compound & symmetry & system & functional & migration barrier [eV] \\
\hline
CaY₂SiB₂O₉ & Pnma & Caᵢ migration, ion charge: 2, path: the easiest & ML-r2SCAN on a learned potential's paths & 1.03 \\